Estimates, from a fitted model

For each compound: ML-estimated Debye θ [kelvin]; ML-estimated incompressibility [GPa]
LuPt2Si [P6222] | 270 180
Yb2H6Ir | 300 64
Ru15Ir2S15 | 350 170
Fe0.47Ir0.53 [Fm-3m] | 330 230
LaGaIr | 200 100
EuBr3 | 150 24
Mn0.22Zn0.78GeN2 | 540 170
Re0.8Cu0.2 | 400 320
Zn4Ga7P | 280 64
Al0.54Mo0.46 | 500 180
Ga1.92Ni0.08O3 [R-3c] | 590 220
P4Ni | 520 120
Sr2Mg2MnAs2N2 [I4/mmm] | 310 68
Er3NbBr14 | 130 14
Mg2Sb0.98Si0.02 | 260 41
Tb0.4Er0.6IrPt2 [Cmcm] | 250 200
FeCoC2 | 610 240
Zn0.87Mn0.13O | 410 140
PdSO | 250 46
Y3B7Cr | 740 170
EuIr2 | 220 170
CeAl2Ni2Ir | 340 140
SmGe3Co | 330 100
NiS1.8Se0.2 | 400 90
Au0.37Pd0.63Te2 | 190 58
TmFe5Al7 | 490 130
SmI2 | 130 20
La11Ag4Zn9 | 180 46
BaOs2As2 | 250 80
H3Au | 140 17
Ir0.58Rh0.36Se1.9O0.1 | 240 120
CsK2AsS4 | 170 17